ML-r2SCAN shifted to the HSE06 gap gives K3Li2O4 (Cmcm, #63) a refractive-index anisotropy at 589 nm of 0.229.

ML-r2SCAN+U+rVV10 shifted to the HSE06 gap gives CrF4Mg (C2/c, #15) a refractive-index anisotropy at 589 nm of 0.0216.

ML-r2SCAN shifted to the HSE06 gap predicts that K2O11Ti5 (Pbcn, #60) has a refractive-index anisotropy at 589 nm of 0.089.

ML-r2SCAN+U shifted to the HSE06 gap predicts that Cl2F6K2Rh3 (P21/c, #14) has a refractive-index anisotropy at 589 nm of 0.59.

ML-r2SCAN+rVV10 shifted to the HSE06 gap predicts that Cs4PoTe (P4/mmm, #123) has a refractive-index anisotropy at 589 nm of 0.0120.

ML-r2SCAN+rVV10 shifted to the HSE06 gap predicts that Cl13Hg2K5Rb2Zn (P-1, #2) has a refractive-index anisotropy at 589 nm of 0.037.

ML-r2SCAN shifted to the HSE06 gap+SOC predicts that Li2MoO10U2 (P21/c, #14) has a refractive-index anisotropy at 589 nm of 0.056.

ML-r2SCAN shifted to the HSE06 gap gives I2O17Si6SnTh2 (I-4m2, #119) a refractive-index anisotropy at 589 nm of 0.026.

ML-r2SCAN+rVV10 shifted to the HSE06 gap predicts that Ba4Cl2O2S (C2/m, #12) has a refractive-index anisotropy at 589 nm of 0.039.

ML-r2SCAN+rVV10 shifted to the HSE06 gap predicts that GeRb4S4 (P42/nmc, #137) has a refractive-index anisotropy at 589 nm of 0.0077.

ML-r2SCAN shifted to the HSE06 gap predicts that LaMgO6RaRu (I-4, #82) has a refractive-index anisotropy at 589 nm of 0.055.

ML-r2SCAN shifted to the HSE06 gap+SOC gives As4BiInSrZn2 (P-4m2, #115) a refractive-index anisotropy at 589 nm of 0.35.

ML-r2SCAN+rVV10 shifted to the HSE06 gap predicts that H6O16S4Sr (P-1, #2) has a refractive-index anisotropy at 589 nm of 0.047.

ML-r2SCAN+rVV10 shifted to the HSE06 gap gives C13H10P2O6S (P-1, #2) a refractive-index anisotropy at 589 nm of 0.41.

ML-r2SCAN shifted to the HSE06 gap predicts that Mg4RuO6 (R-3c) has a refractive-index anisotropy at 589 nm of 0.191.

ML-r2SCAN shifted to the HSE06 gap predicts that CaZnO2 (P3121) has a refractive-index anisotropy at 589 nm of 0.0129.

ML-r2SCAN+rVV10 shifted to the HSE06 gap gives C15H15Br2Cu2N3O3 (P-1, #2) a refractive-index anisotropy at 589 nm of 0.59.

ML-r2SCAN shifted to the HSE06 gap predicts that Y3Ag4DyS8 (R-3m) has a refractive-index anisotropy at 589 nm of 0.100.

ML-r2SCAN+U+rVV10 shifted to the HSE06 gap gives F11Ga3O (P-1, #2) a refractive-index anisotropy at 589 nm of 0.107.

ML-r2SCAN+rVV10 shifted to the HSE06 gap predicts that B5H3N3OS (C2/c, #15) has a refractive-index anisotropy at 589 nm of 0.28.

ML-r2SCAN shifted to the HSE06 gap predicts that K2SrZrO4 (P2/m) has a refractive-index anisotropy at 589 nm of 0.091.

ML-r2SCAN shifted to the HSE06 gap gives SrGaF5 (P212121) a refractive-index anisotropy at 589 nm of 0.0074.

ML-r2SCAN shifted to the HSE06 gap predicts that As6Cu7O24Pb2 (P-1, #2) has a refractive-index anisotropy at 589 nm of 0.093.

ML-r2SCAN+rVV10 shifted to the HSE06 gap gives BiO6Y3 (P21/m, #11) a refractive-index anisotropy at 589 nm of 0.067.

ML-r2SCAN+rVV10 shifted to the HSE06 gap predicts that Br5Eu2Tl (P21/c, #14) has a refractive-index anisotropy at 589 nm of 0.0235.

ML-r2SCAN+rVV10 shifted to the HSE06 gap predicts that C20H18I4P4O2 (P-1, #2) has a refractive-index anisotropy at 589 nm of 0.40.

ML-r2SCAN shifted to the HSE06 gap predicts that CsH3O12Ta4 (P1, #1) has a refractive-index anisotropy at 589 nm of 0.061.

ML-r2SCAN+rVV10 shifted to the HSE06 gap predicts that Cl6Cs2EuNa (R-3m, #166) has a refractive-index anisotropy at 589 nm of 0.033.

ML-r2SCAN+rVV10 shifted to the HSE06 gap gives H11N3OSb7 (P21/m, #11) a refractive-index anisotropy at 589 nm of 0.68.

an ML model of an independent-particle absorption spectrum (r2SCAN, shifted to HSE06's gap) predicts that BiO6Rh2Y (R-3, #148) has a refractive-index anisotropy at 589 nm of 0.134.

ML-r2SCAN+rVV10 shifted to the HSE06 gap predicts that C4H5N3 (Cmc21, #36) has a refractive-index anisotropy at 589 nm of 0.223.

ML-r2SCAN shifted to the HSE06 gap gives AcCsO5Te (P63/mmc, #194) a refractive-index anisotropy at 589 nm of 0.027.